Estimated by a model fitted to DFT

* HfZrO4 [Pc], nearest-neighbor pair of a S_O substitution and a nitrogen atom occupying an oxygen site, an ordered alloy: surrogate HSE06 binding energy with the Fermi level at the host's own trapped hole's level -3.21 eV